Estimates for ideal, clean interfaces

ML-r2SCAN+rVV10 gives I-4 Ni3P(110) on P4/nmm BiOBr(001) (remark: this method failed a lab check: work of separation) a W_sep of 0.51 J/m2.
ML-r2SCAN+rVV10 gives TbHg(100) on top of rhombohedral Ga2O3(01-12) (remark: this method failed a lab check: work of separation) a W_sep of 3.32 J/m2.